Surrogate-model predictions

{"compound": "InGaZnO4", "space_group": "P2/m", "system": "one Lu atom in place of a host Zn atom next to Al occupying one Ga site, an ordered alloy", "method": "ML-estimated HSE06", "binding energy (positive if they attract) (Fermi level at the conduction band's bottom) [eV]": 0.05}
{"compound": "diamond cubic elemental silicon", "space_group": "Fd-3m, no. 227", "system": "vanadium interstitial defect paired with a N interstitial defect", "method": "estimated HSE06", "binding energy (positive if they attract) (Fermi level at mid-gap) [eV]": 2.13}
{"compound": "beta-Ga2O3", "space_group": "C2/m", "system": "Hf on Ga's site next to interstitial Ni", "method": "estimated HSE06", "remark": "shallow levels aren't counted", "transition level above valence band (+3/+2) [eV]": 2.04}
{"compound": "Hf0.5Zr0.5O2 in hafnia's polar orthorhombic form, with Hf and Zr in alternate (001) planes", "system": "Ag on Zr's site next to interstitial Li", "method": "surrogate HSE06", "pair binding energy (Ag_Zr(-1) + Li_i(+1) → Ag_Zr–Li_i(0)) [eV]": 0.78}